Neural-network predictions (not calculations)

[ML-DFT (r2SCAN)] Ti2Ru (I4/mmm), (103) surface: DFT-r2SCAN adsorption energy of atomic fluorine = -2.75 eV
[ML-RPBE] orthorhombic TaAsS4 (Pnna), (010) facet: DFT (RPBE) adsorption energy for C* = 4.42 eV
[ML-RPBE] Hf4Zr3ReN8 (R3m), (10-11) surface: CO adsorption energy (RPBE) = -2.16 eV
[ML-DFT (r2SCAN)] orthorhombic Ca2Al6Sb3Pd3 (Cmcm), (001) facet: DFT-r2SCAN adsorption energy of atomic oxygen = -1.52 eV
[ML-DFT (r2SCAN)] hexagonal RuNb2Zn9 (P63/mmc), (0001) facet: DFT-r2SCAN adsorption energy of atomic oxygen = -0.79 eV
[ML-BEEF-vdW, on RPBE's structures] primitive tetragonal YRh4B4, (001) facet: BEEF-vdW nitrogen adsorption energy E_ads = -0.75 eV
[ML-RPBE] hexagonal Ta2Nb4CrB7 (P6/mmm), (21-31) facet: DFT (RPBE) adsorption energy for H* = -0.79 eV
[an ML model of the study of adsorption in HSE06 (starting from r2SCAN's structures)] orthorhombic Al3Cd4BSb4Te4 (Pnn2), (011) facet: H adsorption energy (HSE06) = 0.04 eV